{"formula": "PoSe3Tl2", "sg": "Pc, no. 7", "xc": "ML-r²SCAN", "bulk modulus [GPa]": 20}